Estimated by a model fitted to DFT

Calculations on Y₂C₃(110) on an Ir(110) substrate with ML-estimated r2SCAN+rVV10 yield an interface separation energy of 3.78 J/m2. With ML-estimated r2SCAN+rVV10, we obtain for Ni(100) on a HoS(100) substrate an interface separation energy of 2.33 J/m2. Calculations on the Ca(001)/rutile-type IrO₂(101) interface with ML-estimated r2SCAN+rVV10 (remark: this method has passed no lab check, and failed one on pairs that react) yield a work of interfacial separation per unit area of 3.74 J/m2. Calculations on InBO₃(101̄1) on a Ca₃VN₃(100) substrate with ML-estimated r2SCAN+rVV10 yield an interface separation energy of 2.14 J/m2. Calculations on Tc(0001) on a Ca₃V₂O₈(100) substrate with ML-estimated r2SCAN+rVV10 (remark: this method failed a lab check: work of separation) yield an interface separation energy of 1.18 J/m2. With ML-estimated r2SCAN+rVV10, we obtain for AlB2-type YSi₂(101̄1) on a WP₂(111) substrate an interface separation energy of 2.11 J/m2. With ML-estimated r2SCAN+rVV10, we obtain for the Ba(110)/Mo-terminated A15-type Mo₃Si(110) interface (remark: this method has passed no lab check, and failed one on pairs that react) a work of interfacial separation per unit area of 2.26 J/m2. Calculations on the Ag(001)/ruthenium diboride-type OsB₂(210) interface with ML-estimated r2SCAN+rVV10 (remark: this method has passed no lab check, and failed one on pairs that react) yield a work of interfacial separation per unit area of 2.19 J/m2. Calculations on P63/mmc NiSb(10-11) on Fd-3m LaPt2(100) with ML-estimated r2SCAN+rVV10 yield an interface separation energy of 2.61 J/m2. With ML-estimated r2SCAN+rVV10, we obtain for TmTl(110) on a ScGe(001) substrate an interface separation energy of 1.87 J/m2. Calculations on Zr₉S₂(001) on a SiO₂(001) (P4₁2₁2) substrate with ML-estimated r2SCAN+rVV10 (remark: this method failed a lab check: work of separation) yield an interface separation energy of 3.2 J/m2. With ML-estimated r2SCAN+rVV10, we obtain for Mo₃Te₄(011̄2) on a PdCoO₂(0001) substrate an interface separation energy of 1.9 J/m2. Calculations on Co₂FeAl(100) on a UO₃(100) substrate with ML-estimated r2SCAN+rVV10 (remark: this method failed a lab check: work of separation) yield an interface separation energy of 2.25 J/m2. Calculations on TaSi₂(0001) on a HoAs(100) substrate with ML-estimated r2SCAN+rVV10 yield an interface separation energy of 1.95 J/m2. Calculations on the Pt₃Sn(111)/rutile-type RuO₂(110) interface with ML-estimated r2SCAN+rVV10 (remark: this method has passed no lab check, and failed one on pairs that react) yield a work of interfacial separation per unit area of 1.64 J/m2. With ML-estimated r2SCAN+rVV10, we obtain for VB₂(101̄2) on a ZnAl₂Te₄(100) substrate (remark: this method failed a lab check: work of separation) an interface separation energy of 1.44 J/m2.